ML-r²SCANh predicts that LiY(CO3)2 (No. 122) has an estimated E_gap of 6.75 eV.